Estimates for ideal, clean interfaces

[surrogate r²SCAN+rVV10] rubidium chloride (100) [Fm-3m] on gallium nitride (110) [F-43m]: work of separation = 0.6 J/m²
[surrogate r²SCAN+rVV10] I-42d MgGeAs2(110) on R-3m RbSmSe2(10-11): work of separation = 0.39 J/m²